Compound	Symmetry	Theory	Predicted bandgap energy [eV]
Ta4NbV3S16	Cmcm	ML-r2SCAN+D4	0.00
Bi$_2$TeOI$_2$	Pm, monoclinic	ML-r2SCAN+rVV10	1.53